Machine-learning estimates, not calculations

MgO (100) with an Ir3Si4 (100) overlayer; ML-predicted r²SCAN+rVV10 (remark: this method failed a lab check: work of separation); work of separation: 1 J/m2
CaH2 (011) with a HfTe3 (001) overlayer; ML-predicted r²SCAN+rVV10 (remark: this method failed a lab check: work of separation); work of separation: 0.5 J/m2
Mg3Sb2 (10-11) with a TaNi3 (010) overlayer; ML-predicted r²SCAN+rVV10 (remark: this method failed a lab check: work of separation); work of separation: 2.8 J/m2
SrTiO3 (110) with a SrHfO3 (010) overlayer; ML-predicted r²SCAN+rVV10; work of separation: 1.6 J/m2